Surrogate-model predictions

surrogate r²SCAN+rVV10 gives I4/mcm Ta2Ni(110) on P4/mmm SrNb4O6(001) a work of interfacial separation of 2.73 J m⁻². surrogate r²SCAN+rVV10 gives R$\bar{3}$m Ba$_3$As$_2$O$_8$(0001)/Fd$\bar{3}$m MgAl$_2$O$_4$(111) a work of interfacial separation of 2.25 J m⁻². surrogate r²SCAN+rVV10 predicts that Pm-3n Mo3Ga(110) on P6/mmm MgB2(10-11) has a work of interfacial separation of 4.04 J m⁻². surrogate r²SCAN+rVV10 gives Pm$\bar{3}$n Nb$_3$Sn(110)/F$\bar{4}$3m GaN(110) (remark: this method failed a lab check: work of separation) a work of interfacial separation of 3.62 J m⁻². surrogate r²SCAN+rVV10 gives P6$_3$/mmc Ti$_2$InN(0001)/Im$\bar{3}$m V(110) a work of interfacial separation of 5.12 J m⁻². surrogate r²SCAN+rVV10 gives Fd$\bar{3}$m ZrMo$_2$(100)/Fm$\bar{3}$m Na$_2$O(110) (remark: this method failed a lab check: work of separation) a work of interfacial separation of 2.09 J m⁻². surrogate r²SCAN+rVV10 gives I4/mcm Ta$_2$Si(112)/R$\bar{3}$m LiRhO$_2$(0001) (remark: this method failed a lab check: work of separation) a work of interfacial separation of 2.02 J m⁻². surrogate r²SCAN+rVV10 predicts that P$\bar{6}$2m TaN(11$\bar{2}$0)/I4/mmm TiAl$_3$(101) has a work of interfacial separation of 3.27 J m⁻².